Estimates for ideal, clean interfaces

Task: estimate the estimated r2SCAN+rVV10 result for CaGeN$_2$(110)/cubic C(110).
Answer: work of separation 2.39 J/m²

Task: estimate the estimated r2SCAN+rVV10 result for AlTi$_4$N$_3$(0001)/HfB$_{12}$(110).
Answer: work of separation 5.48 J/m²

Task: estimate the estimated r2SCAN+rVV10 result for ZrSi$_2$(001)/Na(100).
Answer: work of separation 0.99 J/m²

Q: What does estimated r2SCAN+rVV10 give for Mo$_2$B(101)/Pd$_7$Se$_4$(010)?
A: The work of separation is 3.77 J/m².

Q: What does estimated r2SCAN+rVV10 give for PdSi(111)/Fe$_3$Si(111)?
A: The work of separation is 4.03 J/m².

Task: estimate the estimated r2SCAN+rVV10 result for Im-3m W(100) on Pnnm CaBr2(010) (remark: this method failed a lab check: work of separation).
Answer: work of separation 0.84 J/m²

Q: What does estimated r2SCAN+rVV10 give for Ti$_5$Al$_2$C$_3$(0001)/Ta(111)?
A: The work of separation is 3.92 J/m².

Task: estimate the estimated r2SCAN+rVV10 result for BaAg$_2$(011)/BiPO$_4$(10-10) (remark: this method failed a lab check: work of separation).
Answer: work of separation 1.35 J/m²

Task: estimate the estimated r2SCAN+rVV10 result for Mg(0001) in contact with MoB$_2$(01−12) (rhombohedral MoB$_2$ type) (remark: this method has passed no lab check, and failed one on pairs that react).
Answer: work of separation 2.6 J/m²

Q: What does estimated r2SCAN+rVV10 give for Ta(110)/InP(111)B (remark: this method failed a lab check: work of separation)?
A: The work of separation is 3.6 J/m².

Q: What does estimated r2SCAN+rVV10 give for Fm-3m Pt(111) on Pnma IrSi(011)?
A: The work of separation is 3.53 J/m².

Task: estimate the estimated r2SCAN+rVV10 result for Sb(0001)/CuSe$_2$(010).
Answer: work of separation 0.4 J/m²

Q: What does estimated r2SCAN+rVV10 give for TlInS$_2$(10-12)/NaMgF$_3$(001)?
A: The work of separation is 0.5 J/m².

Q: What does estimated r2SCAN+rVV10 give for LaCd(100)/CuAu(001)?
A: The work of separation is 3.06 J/m².

Q: What does estimated r2SCAN+rVV10 give for Ni$_3$Ge(100)/LuRh$_2$(110)?
A: The work of separation is 4.31 J/m².

Q: What does estimated r2SCAN+rVV10 give for NiMnSb(110)/BaTe(100) (remark: this method failed a lab check: work of separation)?
A: The work of separation is 0.71 J/m².